Values estimated by a neural network for known or invented materials (not simulated directly):

Zr3CuGa3 in C2/m, (20-1) surface
functional: ML-r2SCAN
r2SCAN-calculated adsorption energy E_ads for OH: -1.88 eV

Sc₅C₃N₈ in R3̄m, No. 166, (011̄2) face
functional: an ML model of the study of adsorption in HSE06+D4 (starting from r²SCAN's structures)
adsorption energy of oxygen from HSE06 with the D4 dispersion correction: 0.03 eV

Al₂MgBaSi in Imm2, No. 44, (130) face
functional: ML-RPBE
ΔE_ads(CO) at the RPBE level: -0.68 eV

AuPdIn in Cmcm, No. 63, (130) face
functional: ML-RPBE
DFT (RPBE) adsorption energy for S*: -0.32 eV

TiCoCu2 in Pmmn, (001) surface
functional: ML-RPBE
DFT (RPBE) adsorption energy for O*: -0.87 eV

ThB₂C in Cmmm, No. 65, (331) face
functional: ML-RPBE
ΔE_ads(CO) at the RPBE level: -1.55 eV

FeNd₂BaS₅ in I4/mcm, No. 140, (114) face
functional: ML-r2SCAN
adsorption energy E_ads of C at the r2SCAN level: 4.11 eV

ScCu3Sn2 in C2/m, (100) surface
functional: ML-RPBE
DFT (RPBE) adsorption energy for H*: -0.02 eV

InTlNa₂S₄ in P6̄, No. 174, (0001) face
functional: an ML model of the study of adsorption in HSE06+D4 (starting from r²SCAN+rVV10's structures)
CO adsorption energy (HSE06+D4): -0.29 eV

AlIn₃N₄ in Pmn2₁, No. 31, (110) face
functional: ML-RPBE
DFT (RPBE) adsorption energy for O*: 1.80 eV

CrNb3B2 in Fmm2, (131) surface
functional: an ML model of the study of adsorption in HSE06 (starting from r²SCAN's structures)
ΔE_O* (HSE06): -2.55 eV

GaHf₃N in Cmcm, No. 63, (130) face
functional: an ML model of the study of adsorption in HSE06+D4 (starting from r²SCAN's structures)
adsorption energy of hydrogen from HSE06 with the D4 dispersion correction: -1.51 eV

Nb₂LuBa₂TlO₉ in P2/c, No. 13, (010) face
functional: ML-RPBE
DFT (RPBE) adsorption energy for H*: 0.62 eV

Nb₂TiC₂ in R3̄m, No. 166, (101̄7) face
functional: ML-r2SCAN
r2SCAN-calculated adsorption energy E_ads for H₂O: -1.21 eV

AgCuSb2S4 in Pmc21, (112) surface
functional: an ML model of the study of adsorption in HSE06 (starting from r²SCAN+rVV10's structures)
ΔE_S* (HSE06): 0.59 eV

FeCrUCsO₈ in P3̄, No. 147, (202̄1) face
functional: ML-RPBE
DFT (RPBE) adsorption energy for H*: -0.87 eV